glassy Zr0.73Hf0.13Ti0.08Al0.06O1.97 | ML-r2SCAN+rVV10 (remark: a learned potential made the glass) | formation energy per atom: -3.63 eV per atom